Predictions of a model fitted to DFT for materials that may not exist (not simulated directly).

At the ML-r2SCAN+rVV10 level, Rb2OsCl2F4 in Fmmm, #69 shows an effective mass of holes of 5 m0.
According to ML-r2SCAN, MgSc2F8 in C2/m, #12 has an effective mass of holes of 7 m0.
At the ML-HSE06 with spin-orbit coupling where it matters, averaged at 300 K, over all directions level, AgCuS (silver copper sulfide) in Cmcm, #63 shows a ⟨mh*⟩ (HSE06) of 0.5 m0.
According to ML-r2SCAN, LaPSe4 in P6_222, #180 has an effective mass of holes of 1.4 m0.
According to ML-r2SCAN, La3Hf2TiTl3O12 in C2/c, #15 has an effective mass of holes of 1.2 m0.
At the ML-r2SCAN+rVV10 level, C10H12Ag2N2O6S8 in P2_1/c, #14 shows an effective mass of holes of 4 m0.
According to ML-r2SCAN, Cs3Ge2NbO6 in P-3m1 has an effective mass of holes of 0.7 m0.
At the ML-r2SCAN level, SrAg2S2 in Pna2_1, #33 shows an effective mass of holes of 1.2 m0.
At the ML-r2SCAN level, TbPrAs2O8 in P2_1/c, #14 shows an effective mass of holes of 7 m0.
According to ML-r2SCAN+rVV10, SbNSe in P21/c has an effective mass of holes of 0.9 m0.
According to ML-r2SCAN+rVV10, C14H10O6S in P2_1/m, #11 has an effective mass of holes of 6 m0.
At the ML-r2SCAN level, Fr2RbBiF6 in Fm-3m, #225 shows an effective mass of holes of 2.6 m0.